# Surrogate-model predictions for materials that may not exist

Pd<sub>3</sub>Sn<sub>2</sub>S<sub>8</sub> [P-3m1], nitrogen incorporated on the sulfur sublattice, at the defect's most favorable μ limit
functional: ML-r2SCAN+rVV10 with HSE06 band edges
remark: further charges may be stable
formation energy with Fermi level in mid gap: 3.5 eV